Estimated by a model fitted to DFT

| compound | space group | case | functional | result |
|---|---|---|---|---|
| zinc-blende GaP | F-43m | Ge on Ga's site next to Ti on Ga's site | surrogate HSE06 | binding energy of the complex for neutral defects (positive means attraction) 0.73 eV |
| β-Ga2O3 | C2/m | P on Ga's site next to a vacancy of Ga | ML-estimated HSE06 | binding energy of the complex for (P_Ga-v_Ga)^{••} from P_Ga^{••} + v_Ga^{×} (positive means attraction) 0.89 eV |
| α-GaN | - | Cl_N-Mn_Ga pair | ML-HSE06 | binding energy of the complex for neutral defects (positive means attraction) 2.79 eV |
| 4H-SiC | #186 | Al_C-Bi_Si pair | surrogate HSE06 | binding energy of the complex for (Al_C-Bi_Si)′′ from Al_C′ + Bi_Si′ (positive means attraction) -0.07 eV |
| polar orthorhombic HfO2 | #29 | C_O-Na_i pair | estimated HSE06 | binding energy of the complex for Fermi level at the conduction band minimum (positive means attraction) 0.24 eV |
| InGaZnO4 | #10 | Nb_In-v_In pair, modeled as an ordered alloy | ML-predicted HSE06 | binding energy of the complex for (Nb_In-v_In)^{×} from Nb_In^{••} + v_In′′ (positive means attraction) 2.11 eV |
| bixbyite In2O3 | Ia-3 | As on In's site next to P on In's site | ML-HSE06 | binding energy of the complex for (As_In-P_In)^{•} from As_In^{×} + P_In^{•} (positive means attraction) 0.96 eV |
| wurtzite BeO | P63mc | Hf on Be's site next to Li on Be's site | estimated HSE06 | binding energy of the complex for Fermi level at the valence band maximum (positive means attraction) 0.36 eV |
| ZnTe | #216 | La_Zn-v_Te pair | ML-HSE06 | binding energy of the complex for (La_Zn-v_Te)^{×} from La_Zn^{•} + v_Te^{×} + e⁻ (positive means attraction) 0.78 eV |
| rutile SnO2 | - | Mo_Sn-W_Sn pair | ML-predicted HSE06 | binding energy of the complex for (Mo_Sn-W_Sn)^{••} from Mo_Sn^{•} + W_Sn^{•} (positive means attraction) 0.07 eV |
| C | #227 | Cl_i-Na_i pair | surrogate HSE06 | binding energy of the complex for (Cl_i-Na_i)^{×} from Cl_i′ + Na_i^{•} (positive means attraction) 2.26 eV |
| alpha-quartz SiO2 | #154 | As_Si-Hf_Si pair | ML-HSE06 | binding energy of the complex for (As_Si-Hf_Si)′ from As_Si′ + Hf_Si^{×} (positive means attraction) 0.81 eV |
| anatase TiO2 | #141 | Ge_Ti-Na_Ti pair | ML-estimated HSE06 | binding energy of the complex for (Ge_Ti-Na_Ti)′ from Ge_Ti^{×} + Na_Ti′ (positive means attraction) 0.33 eV |
| monoclinic ZrO2 | #14 | K_Zr-O_i pair | ML-predicted HSE06 | binding energy of the complex for (K_Zr-O_i)′′′′′ from K_Zr′′′ + O_i′′ (positive means attraction) -0.31 eV |
| cubic Y2O3 | #206 | Be_Y-Zr_Y pair | ML-predicted HSE06 | binding energy of the complex for (Be_Y-Zr_Y)^{•} from Be_Y^{×} + Zr_Y^{•} (positive means attraction) 0.29 eV |
| diamond cubic Si | - | Ni_i-O_i pair | ML-HSE06 | binding energy of the complex for (Ni_i-O_i)^{×} from Ni_i^{×} + O_i^{×} (positive means attraction) 0.36 eV |
| sphalerite (ZnS) | - | Ge_Zn-Re_Zn pair | ML-predicted HSE06 | binding energy of the complex for Fermi level at the conduction band minimum (positive means attraction) 0.35 eV |
| ceria (CeO2) | - | selenium atom occupying an oxygen lattice site complexed with interstitial vanadium | estimated HSE06 | binding energy of the complex for (Se_O-vanadium_i)^{•••} from Se_O^{×} + vanadium_i^{•••} (positive means attraction) 0.49 eV |
| alpha-Al2O3 | - | Ge_Al-O_Al pair | estimated HSE06 | binding energy of the complex for (Ge_Al-O_Al)^{•••} from Ge_Al^{•} + O_Al^{••} (positive means attraction) -0.24 eV |
| diamond-cubic Ge | - | Cr_Ge-Sb_Ge pair | ML-estimated HSE06 | binding energy of the complex for Fermi level in the middle of the gap (positive means attraction) 0.2 eV |
| periclase (MgO) | - | S_O-v_Mg pair | ML-HSE06 | binding energy of the complex for Fermi level in the middle of the gap (positive means attraction) 0.9 eV |
| zinc blende SiGe | #216 | chromium atom occupying a silicon lattice site complexed with interstitial vanadium, modeled as an ordered alloy | estimated HSE06 | binding energy of the complex for (Cr_Si-vanadium_i)^{•} from Cr_Si^{×} + vanadium_i^{•} (positive means attraction) 0.79 eV |
| cubic BAs | F-43m | Si on B's site next to Te on As's site | ML-HSE06 | binding energy of the complex for Fermi level in the middle of the gap (positive means attraction) -0.82 eV |
| wurtzite AlN | #186 | Te_N-Te_N pair | surrogate HSE06 | binding energy of the complex for (Te_N-Te_N)^{••••} from Te_N^{••} + Te_N^{••} (positive means attraction) -0.78 eV |
| HfZrO4 | Pc | Be on Hf's site next to Mg on Hf's site, an ordered alloy | estimated HSE06 | binding energy of the complex for (Be_Hf-Mg_Hf)^{•} from Be_Hf^{•} + Mg_Hf^{×} (positive means attraction) 1.78 eV |
| zinc blende GaAs | - | As_Ga-Li_i pair | estimated HSE06 | binding energy of the complex for (As_Ga-Li_i)^{••} from As_Ga^{•} + Li_i^{•} (positive means attraction) -0.3 eV |
| Cu2O | #224 | v_O-Be_i pair | ML-estimated HSE06 | binding energy of the complex for (v_O-Be_i)^{×} from v_O^{×} + Be_i^{×} (positive means attraction) 0.48 eV |
| CuAu-I ordered InGaAs2 | #115 | B_In-H_i pair, modeled as an ordered alloy | estimated HSE06 | binding energy of the complex for Fermi level at the valence band maximum (positive means attraction) 0.58 eV |
| hexagonal La2O3 | P-3m1 | Na on La's site next to Na on La's site | estimated HSE06 | binding energy of the complex for Fermi level in the middle of the gap (positive means attraction) -0.41 eV |
| 2H-MoS2 | - | Re_Mo-C_i pair | estimated HSE06 | binding energy of the complex for Fermi level in the middle of the gap (positive means attraction) 0.37 eV |
| cubic GaSb | - | Be_Ga-In_Ga pair | estimated HSE06 | binding energy of the complex for (Be_Ga-In_Ga)′ from Be_Ga′ + In_Ga^{×} (positive means attraction) 0.02 eV |
| 2H-WS2 | P63/mmc | I on S's site next to Se on S's site | ML-predicted HSE06 | binding energy of the complex for (I_S-Se_S)^{•} from I_S^{•} + Se_S^{×} (positive means attraction) -0.09 eV |